Properties predicted by machine learning for possibly hypothetical materials (not calculations):

Formula; Symmetry; Theory; Abbe value
orthorhombic Rb3AsO2S2; Pbca, orthorhombic; ML-r2SCAN shifted to the HSE06 gap; 26
tetragonal Ge2Si2OS7; I41/a, tetragonal; ML-r2SCAN shifted to the HSE06 gap; 19
In(NO3)3; Cc; ML-r2SCAN shifted to the HSE06 gap; 43
Sr3BiNb3O12; C2/m; ML-r2SCAN shifted to the HSE06 gap; 22